Surrogate-model predictions

* copper tantalum telluride (100)/lithium zinc phosphide (110) junction: ML-predicted r²SCAN+rVV10 separation work 0.7 J/m2
* hexagonal carbon (0001)/niobium digermanide (101̄0) junction: ML-predicted r²SCAN+rVV10 separation work 0.7 J/m2
* molybdenum disilicide (001)/barium fluoride (110) junction: ML-predicted r²SCAN+rVV10 (remark: this method failed a lab check: work of separation) separation work 0.7 J/m2
* Gd₂BiO₂ (101)/nickel disilicide (110) junction: ML-predicted r²SCAN+rVV10 separation work 1.1 J/m2